A fitted model's guesses for real and hypothetical materials (not calculations)

Calculations on an Os/diamond(111) Schottky contact with ML-DFT-r2SCAN yield an interfacial energy per unit area (γ_int) of 4.30 J/m².